Learned estimates of DFT results for known or invented materials (not calculations)

With ML-r2SCAN+rVV10, we obtain for Cu2HfTe4Zn (space group #14) (remark: without LO-TO splitting) a highest optical phonon frequency at Γ of 210 cm-1.
With ML-r2SCAN+rVV10, we obtain for SeTeW (001) (space group #11) a surface energy of 0.18 J m⁻².
With ML-r2SCAN, we obtain for MnRuTaZr (space group #99) a shear elastic modulus of 106 GPa.
With ML-r2SCAN, we obtain for Sr2HfSnSi2O10 (space group P-1) (at 300 K) a κ_lat without phonon-isotope scattering of 2.69 W/(m·K).
Calculations on the In0.25Al0.5Ga0.25N/Al0.6875Ga0.3125N heterojunction, strained to Al0.1875Ga0.8125N (0001) with ML-HSE06 + spin-orbit coupling (remark: this method failed a lab check) yield a VBM of In0.25Al0.5Ga0.25N relative to Al0.6875Ga0.3125N of 0.41 eV.
With ML-r2SCAN+U, we obtain for CrFe7Mo12O48 (space group #146) a me* of 20.5 m_0.
With ML-r2SCAN+rVV10, we obtain for BaBi12Rh4 (301) (space group #204) a work function Φ of 4.04 eV.
Calculations on the Pb(110)–monolayer InSe interface with ML-r2SCAN+rVV10 with HSE06 band edges (remark: this method failed a lab check) yield an n-type SBH of 0.13 eV.
Calculations on Br2N4Nb7TiY4 (space group #19) with ML-r2SCAN (remark: without LO-TO splitting) yield a highest optical phonon frequency at Γ of 614 cm-1.
Calculations on Ir4Mn3 (01-15) (space group #146) with ML-BEEF-vdW, on RPBE's structures yield an E_ads of CO (BEEF-vdW) of -2.02 eV.
With ML-r2SCAN, we obtain for a-(Al2O3)0.37(SiO2)0.466(TiO2)0.164 (remark: a learned potential made the glass) a predicted band gap including tail states of 3.13 eV.
Calculations on Fe(110) on a V-terminated 211 MAX-structured V2AlC(0001) substrate with ML-r2SCAN+rVV10 (remark: this method failed a lab check) yield a work of separation of 5.27 J m⁻².